Values estimated by a neural network for materials that may not exist (not calculations)

formula; symmetry; functional; remark; result
Mg₃LaSi₂; C2/m; ML-r2SCAN; -; rigidity modulus 40.5 GPa
melt-quenched amorphous Y₀.₈₇W₀.₁₃O₁.₆₉; -; ML-r²SCAN with HSE06's shift; "a learned potential made the glass; this method failed a lab check"; predicted optical gap E_opt from Tauc extrapolation 4.37 eV